Estimated by a model fitted to DFT

[ML-estimated r2SCAN+rVV10] C49 ZrSi₂(021)/L12 ThRh₃(110) interface: interface separation energy = 4.55 J m⁻²